Estimates for ideal, clean interfaces

Fm-3m Au (111)/Pmc2_1 AlInN2 (100) [wurtzite (11-20)] / estimated r²SCAN+rVV10 (remark: this method failed a lab check: work of separation) / work of separation 1.64 J/m²
I4_122 CdAs2 (100)/Pnma Sr2Ge (010) / estimated r²SCAN+rVV10 / work of separation 1.51 J/m²
P6_3/mcm Zr5Al3C (10-10)/Fm-3m Ag (111) / estimated r²SCAN+rVV10 / work of separation 2.51 J/m²
Pnma Ir3Si4 (100)/Fm-3m NaCl (100) / estimated r²SCAN+rVV10 (remark: this method failed a lab check: work of separation) / work of separation 0.35 J/m²
I4/mmm NbPd3 (101)/F-43m CuI (110) / estimated r²SCAN+rVV10 (remark: this method failed a lab check: work of separation) / work of separation 1.83 J/m²
Fm-3m LaBi (100)/I4_1md NbP (103) / estimated r²SCAN+rVV10 / work of separation 1.28 J/m²
P4/mbm YB4 (110)/Pm-3m FeCo (110) / estimated r²SCAN+rVV10 / work of separation 3.94 J/m²
Ca (111) in contact with C40-structured NbSi2 (0001) / estimated r²SCAN+rVV10 (remark: this method has passed no lab check, and failed one on pairs that react) / work of separation 2.29 J/m²
C2/m Hf2Te (001)/P6_3/mmc LiO (11-20) / estimated r²SCAN+rVV10 (remark: this method failed a lab check: work of separation) / work of separation 2.13 J/m²
Immm Nb3B4 (001)/Pm-3m KHgF3 (100) / estimated r²SCAN+rVV10 (remark: this method failed a lab check: work of separation) / work of separation 4.25 J/m²
P4/mbm YB4(001) on Pm-3m Na3OCl(100) / estimated r²SCAN+rVV10 (remark: this method failed a lab check: work of separation) / work of separation 3.14 J/m²
Cmcm TlI(010) on Fm-3m CaF2(111) / estimated r²SCAN+rVV10 / work of separation 0.26 J/m²
Pm-3m Ni3Si (110)/Fm-3m Ag (100) / estimated r²SCAN+rVV10 / work of separation 2.79 J/m²
C2/m NbSb2 (10-1)/Fd-3m LaNi2 (100) / estimated r²SCAN+rVV10 / work of separation 2.29 J/m²
Fm-3m PaAs (100)/P4/mbm Mo3B2 (201) / estimated r²SCAN+rVV10 / work of separation 2.95 J/m²
F-43m InP (110)/P2_1/m HfS3 (001) / estimated r²SCAN+rVV10 / work of separation 0.24 J/m²